To the reader: each result here is what a machine-learned model estimates the named functional would give, not a calculation or measurement. Some random noise has been added.

With surrogate HSE06, the binding energy (neutral pair from neutral constituents, positive means attraction) for a Cu–Si defect pair (Cu_i–Si_O) in α-tin monoxide (P4/nmm) is 0.51 eV.
According to surrogate HSE06, the binding energy (> 0 is attractive) for neutral defects for Ge on Y's site next to Ti on Y's site in cubic Y2O3 (Ia-3) equals 0.5 eV.
In surrogate HSE06, the binding energy (positive if they attract) (between neutral defects) associated with an Ag_i-S_O pair in MgO (Fm-3m) is 0.6 eV.
Our surrogate HSE06 estimate of the overall cluster binding energy (all species neutral, positive when more stable than the fully separated parts) for a vacancy with three Al and one N on neighbouring lattice sites in diamond cubic silicon is 5.6 eV.
